Rough figures, taken from calculations and perturbed at random

According to approximate HSE06, the Ta-N pair (Ta_Hf–Nᵢ) in monoclinic hafnium dioxide [P2₁/c] (remark: Ta_Hf–N_i can rearrange into a lower defect; N_i can rearrange into a lower defect) has a complex binding energy for Ta_Hf⁺ + Nᵢ²⁺ -> (Ta_Hf-Nᵢ)³⁺ (energy cost of separating the pair) of -0.23 eV.

According to approximate HSE06, the Mg-S pair (MgGa–SO) in beta-gallia [C2/m] has a complex binding energy for neutral pair from neutral constituents (energy cost of separating the pair) of 1.19 eV.

At the approximate HSE06 level, Be on Ga's site next to interstitial F in wurtzite GaN [P63mc] (remark: Be_Ga–F_i can rearrange into a lower defect; F_i can rearrange into a lower defect) shows a complex binding energy for Fermi level at the conduction band minimum (energy cost of separating the pair) of -0.82 eV.

According to approximate HSE06, the Hf-La pair (HfAl–LaAl) in α-aluminium oxide (remark: Hf_Al–La_Al(+3) may not be converged) has an E(3+/2+) - E_VBM of -0.12 eV.

According to approximate HSE06, Zr on La's site next to interstitial O in hexagonal La2O3 [P-3m1] has a complex binding energy for Zr_La⁺ + Oᵢ⁺ -> (Zr_La-Oᵢ)²⁺ (energy cost of separating the pair) of 0.49 eV.

According to approximate HSE06, the N-vacancy pair (NC–VC) in 4H-silicon carbide [P6₃mc] has a complex binding energy for Fermi level in the middle of the gap (energy cost of separating the pair) of -0.15 eV.

According to approximate HSE06, the La-H pair (La_Hf–Hᵢ) in ordered Hf₀.₅Zr₀.₅O₂ [Pc] (atomically ordered alloy) (remark: the host may rearrange around La_Hf–H_i(+2); the host may rearrange around La_Hf(+1)) has a complex binding energy for La_Hf⁺ + Hᵢ⁺ -> (La_Hf-Hᵢ)²⁺ (energy cost of separating the pair) of -0.14 eV.

At the approximate HSE06 level, the C-Si pair (CAs–SiGa) in ZB gallium(III) arsenide shows a complex binding energy for Fermi level in the middle of the gap (energy cost of separating the pair) of 0.85 eV.

According to approximate HSE06, O on N's site next to Zn on Al's site in wurtzite AlN [P63mc] (remark: at or just beyond a band edge in HSE06) has an E(0/2-) - E_VBM of 5.47 eV.

According to approximate HSE06, the vacancy-H pair (V_O–Hᵢ) in monoclinic zirconium oxide (remark: the atom fills the vacancy) has an E(0/-) - E_VBM of 4.68 eV.

At the approximate HSE06 level, Si on Hf's site next to Ti on Hf's site in HfSiO4 [I41/amd] (remark: Si_Hf–Ti_Hf(-4) may not be converged) shows an E(3-/4-) - E_VBM of 6.68 eV.

At the approximate HSE06 level, the C-C pair (CB–CB) in h-boron nitride shows a complex binding energy for neutral pair from neutral constituents (energy cost of separating the pair) of 0.26 eV.

According to approximate HSE06, the In-H pair (In_Ge–Hᵢ) in diamond-cubic germanium has a complex binding energy for neutral pair from neutral constituents (energy cost of separating the pair) of 1.47 eV.

According to approximate HSE06, the In-N pair (InSi–NSi) in diamond cubic silicon [Fd3̄m] has a complex binding energy for neutral pair from neutral constituents (energy cost of separating the pair) of 2.34 eV.

According to approximate HSE06, the Al-Li pair (Al_Si–Liᵢ) in alpha-quartz silicon dioxide (remark: some electrons of Al_Si–Li_i(-2) may be the host's own; the host may rearrange around Li_i(-1)) has a complex binding energy for Fermi level at the conduction band minimum (energy cost of separating the pair) of -0.24 eV.

At the approximate HSE06 level, the Mg-Zn pair (MgGa–ZnGa) in cubic gallium(III) phosphide shows a complex binding energy for Fermi level at the valence band maximum (energy cost of separating the pair) of -0.31 eV.

According to approximate HSE06, the Li-N pair (LiZn–NO) in IGZO [P2/m] (atomically ordered alloy) has a complex binding energy for Fermi level at the conduction band minimum (energy cost of separating the pair) of -0.75 eV.